ML-r2SCAN with HSE06 band edges predicts that Mg on the Mn site in Mg5MnO6 [#12] (remark: further charges may be stable) has a (0/1−) charge transition level above the VBM of 4.4 eV.
ML-r2SCAN+U predicts that Mn2Pd3O8 [#12] has a heat of formation of -1.1 eV/atom.
ML-DFT-r2SCAN gives RhSi on β-Ga2O3(001) an areal energy density of the interface of 1.3 J m⁻².
ML-DFT-HSE06 gives a (001) slab of C10H8MgClN3O2 [#2] (from the bulk band edges) an ionisation energy of 6.5 eV.
ML-DFT-r2SCAN gives the interface between crystalline TaAlC2 and HfO2 (remark: a learned potential made the glass) a rigid work of separation of 2.1 J m⁻².
ML-DFT-r2SCAN gives CsMn(SeO4)2 [C2/m] an electron effective mass of 8 mₑ.
an ML model of the study of adsorption in HSE06 (starting from r2SCAN's structures) gives a (011) slab of ZnCdSiO4 [#74] a ΔE_ads(NH3) at the HSE06 level of -1.1 eV.
ML-DFT-r2SCAN gives Sr3Ta4As3O20 [#14] (remark: without LO-TO splitting) a top zone-centre optical mode of 920 cm-1.